Neither calculated nor measured, every value below is a machine-learned model's estimate of what the named method would find. Some random noise has been added.

We consider the Si-Ca pair (Si_{Ge}–Ca_{Ge}) in germanium, for which the ML-predicted DFT-HSE06 complex binding energy (> 0 is attractive) for neutral pair from neutral constituents is about -0.1 eV.
The association energy (neutral defects, positive = bound) obtained with ML-predicted DFT-HSE06 for Cd on Ge's site next to interstitial Sc in zinc-blende SiGe (F-43m, an ordered alloy) is about 2.3 eV.
System: Sc on Si's site next to Y on Si's site in zinc-blende SiGe (F-43m, an ordered alloy); functional: ML-predicted DFT-HSE06; binding energy (positive means attraction) for neutral pair from neutral constituents: about 1.3 eV.
The table lists the ML-predicted DFT-HSE06 total neutral-cluster binding energy for the vacancy-centred NSn3V cluster in diamond cubic Si (Fd-3m) as 4.7 eV.
Method: ML-predicted DFT-HSE06; property: pairing energy (positive = bound) for neutral pair from neutral constituents; structure: a Nb-vacancy complex in diamond cubic Si; value: 3.26 eV.
The entry for the (Ga_Si + Y_Ge) complex in zinc-blende Si0.5Ge0.5 (alloy in an ordered configuration) records the ML-predicted DFT-HSE06 E_bind (neutral defects, energy released on pairing) as 0.7 eV.
Using ML-predicted DFT-HSE06, we find that the binding energy (positive if they attract) (between neutral defects) for the Au_{i}-Pt_{i} complex in zinc-blende Si0.5Ge0.5 (ordered alloy) is about 1.5 eV.
Based on ML-predicted DFT-HSE06, the total vacancy-dopant binding energy for a vacancy decorated with one Sb and two S on adjacent substitutional sites in diamond-cubic Ge (Fd-3m) (remark: all defects neutral) is estimated at 5.9 eV.
For a defect pair of interstitial chromium and hafnium replacing germanium in zinc-blende GeSi (compositionally ordered alloy), the ML-predicted DFT-HSE06 E_b for neutral pair from neutral constituents (energy cost of separating the pair) is 1.06 eV.
The interstitial-to-cluster binding energy obtained with ML-predicted DFT-HSE06 for the ruthenium interstitial held at a monovacancy with two C substituted in its first shell in diamond cubic Si (Fd-3m) (remark: all defects neutral) is about 3.80 eV.
In the case of Bi on Ge's site next to interstitial B in diamond-cubic Ge (Fd-3m), the binding energy (positive if they attract) (between neutral defects) from ML-predicted DFT-HSE06 is 0.72 eV.
Checked the ML-predicted DFT-HSE06 E_b for neutral defects (energy released on pairing) for Co on Ge's site next to Mg on Ge's site in zinc-blende SiGe (F-43m, an ordered alloy) and got 0.5 eV.
ML-predicted DFT-HSE06 | a monovacancy with four N substituted in its first shell in Ge after capturing one boron atom in an interstitial position | interstitial detachment energy (cost of moving the added interstitial far from the cluster, all species neutral) | 3.5 eV
The ML-predicted DFT-HSE06 data give the neutral-interstitial binding energy for one ruthenium atom in an interstitial position attached to a monovacancy with one Ge substituted in its first shell in diamond cubic Si (Fd-3m) as 4.46 eV.
We report the ML-predicted DFT-HSE06 binding energy (positive if they attract) (between neutral defects) for an Au–Pd defect pair (Au$_{Si}$–Pd$_{Si}$) in Si as 0.5 eV.
Method: ML-predicted DFT-HSE06; property: binding energy of the complex (neutral defects, positive means attraction); structure: a La–Hf defect pair (La_Ge–Hf_i) in zinc-blende SiGe (F-43m, No. 216, chemically ordered alloy); value: 2.5 eV.
